Estimated by a model fitted to DFT

Within estimated r2SCAN+rVV10, P63/mmc RhTe(10-10) on Pca21 HfO2(110) (remark: this method failed a lab check: work of separation) is found to have a work of separation (WoS) of 0.5 J/m^2.

La(001)/PdSi(011) was studied in estimated r2SCAN+rVV10 (remark: this method has passed no lab check, and failed one on pairs that react), where its interfacial cleavage energy equals 3 J/m^2.

Within estimated r2SCAN+rVV10, a HoTe(100)/NdHg(110) junction is found to have a work of separation (WoS) of 1.3 J/m^2.

Within estimated r2SCAN+rVV10, Pbam Y4C5(110) on P63/mmc Nb2AlC(0001) is found to have a work of separation (WoS) of 3.1 J/m^2.

Pnma PdSi(101) on I4/mcm Ni2B(101) was studied in estimated r2SCAN+rVV10, where its work of separation (WoS) equals 3.5 J/m^2.

Within estimated r2SCAN+rVV10, a VRh3(110)/hexagonal C(0001) junction is found to have a work of separation (WoS) of 1.2 J/m^2.

Fm-3m LaS(100) on I41/amd YSi2(001) was studied in estimated r2SCAN+rVV10, where its work of separation (WoS) equals 1.9 J/m^2.

a ZrRh3(100)/Ca2Sn(001) junction was studied in estimated r2SCAN+rVV10 (remark: this method failed a lab check: work of separation), where its work of separation (WoS) equals 2.7 J/m^2.